According to ML-DFT-r2SCAN, Ba2Pt6AlTi [R-3m, no. 166] has a bulk modulus of 111 GPa. According to ML-DFT-r2SCAN, CoPt2Te6 [C2/m, no. 12] has a bulk modulus of 42.9 GPa. According to ML-DFT-r2SCAN, CrMn5Co6 [Immm, no. 71] has a bulk modulus of 183 GPa. At the ML-DFT-r2SCAN level, Ba3Pt4Ge2Si2 [P-4m2, no. 115] shows a bulk modulus of 76 GPa. According to ML-r2SCAN+rVV10, RbScW2O7F2 [P21, no. 4] has a bulk modulus of 60 GPa. According to ML-r2SCAN+rVV10, C14H12N4InS2 [Pc, no. 7] has a bulk modulus of 12.7 GPa. At the ML-r2SCAN+rVV10 level, SrZnGe2 [Cmcm] shows a bulk modulus of 60 GPa. According to ML-DFT-r2SCAN, TaMnZr4 [F-43m, no. 216] has a bulk modulus of 105 GPa. According to ML-DFT-r2SCAN, Ac2Y3Sc3O12 [R3, no. 146] has a bulk modulus of 149 GPa. At the ML-r2SCAN+rVV10 level, RbTeS2 [P1] shows a bulk modulus of 14.6 GPa. According to ML-r2SCAN+rVV10, LiCd2AlS4 [Pmn21, no. 31] has a bulk modulus of 55 GPa. At the ML-DFT-r2SCAN level, Sc4Rh3Cu [P4/mmm] shows a bulk modulus of 134 GPa. According to ML-DFT-r2SCAN, Y3Cr9Si8 [P4/mmm, no. 123] has a bulk modulus of 99 GPa. According to ML-r2SCAN+rVV10, FrNpIn4I8 [I-4] has a bulk modulus of 14.6 GPa. According to ML-DFT-r2SCAN, ordered CaMg1.5Hg0.5Sb2 [Cmc21, no. 36] has a bulk modulus of 40.3 GPa. According to ML-DFT-r2SCAN, NiAuSe2 [R-3m, no. 166] has a bulk modulus of 80 GPa.